Machine-learning estimates, not calculations

{"formula": "polar orthorhombic hafnium oxide", "sg": "Pca21, no. 29", "case": "S-H pair (S(O)–H(i))", "xc": "ML-estimated HSE06 hybrid DFT", "pairing energy (Fermi level at the host's own trapped hole's level, positive if bound) [eV]": -1.07}
{"formula": "4H-silicon carbide", "case": "P-vacancy pair (P(Si)–V(Si))", "xc": "estimated HSE06 hybrid DFT", "pairing energy ((P(Si)–V(Si))^{-3} from P(Si)^{+1} + V(Si)^{-4}, positive if bound) [eV]": 1.92}
{"formula": "alpha-alumina", "case": "Hf-Cu pair (Hf(Al)–Cu(i))", "xc": "ML-estimated HSE06 hybrid DFT", "pairing energy (p-type limit, EF = Ev, positive if bound) [eV]": -1.12}
{"formula": "diamond cubic silicon", "case": "P substitutional adjacent to vanadium at an interstitial site", "xc": "ML-estimated HSE06 hybrid DFT", "pairing energy ((P(Si)–vanadium(i))^{+1} from P(Si)^{+1} + vanadium(i)^{0}, positive if bound) [eV]": 0.19}